{"compound": "Ta2TiAl6Ga2S4", "space_group": "No. 63", "method": "ML-r²SCAN", "predicted bandgap energy [eV]": 0.00}
{"compound": "Rb2Pd3S4", "space_group": "No. 6", "method": "ML-r2SCAN+rVV10", "remark": "without LO-TO splitting", "highest optical phonon frequency at Γ [1/cm]": 363}
{"compound": "copper tantalum telluride", "space_group": "No. 42", "system": "copper vacancy hopping, ion charge: 2, path: the easiest", "method": "ML-HSE06 on a learned potential's paths", "E_m [eV]": 1.00}
{"compound": "CaP2Hg(11-23) surface", "space_group": "No. 166", "method": "an ML model of the study of adsorption in HSE06+D4 (starting from r2SCAN's structures)", "HSE06-D4 E_ad of O [eV]": -0.33}
{"compound": "monolayer ZrS3 on W(110)", "method": "ML-r2SCAN+rVV10", "unrelaxed work of adhesion [J/m²]": 4.91}
{"compound": "a-S0.81Ga0.19", "method": "ML-r2SCAN+rVV10", "remark": "a learned potential made the glass", "formation energy [eV/atom]": -0.22}
{"compound": "CaZn2Sb2(11-20) surface", "space_group": "No. 164", "system": "from the bulk band edges", "method": "ML-HSE06", "ionisation energy [eV]": 4.04}
{"compound": "a-Al0.61Ga0.22Zr0.17O1.59", "method": "ML-r2SCAN+rVV10", "remark": "a learned potential made the glass", "formation energy [eV/atom]": -3.04}
{"compound": "amorphous In44Zn32Sn24 oxide", "method": "ML-r2SCAN+rVV10", "remark": "a learned potential made the glass", "material density [g/cc]": 6.52}
{"compound": "BiYO4(100) surface", "space_group": "No. 13", "method": "ML-r²SCAN", "ionisation energy [eV]": 6.62}
{"compound": "CsErO2", "space_group": "I-42d", "method": "ML-PBE0", "remark": "without LO-TO splitting", "highest optical phonon frequency at Γ [1/cm]": 639}
{"compound": "β-Al1.25In0.5Ga0.25O3/β-(Al0.75In0.25)2O3, (−201) orientation, at the in-plane lattice constant of β-Al0.25Ga1.75O3", "method": "an ML model of a dielectric-dependent hybrid + SOC", "remark": "this method failed a lab check", "barrier height for holes going from β-Al1.25In0.5Ga0.25O3 to β-Al1.5In0.5O3 [eV]": 0.16}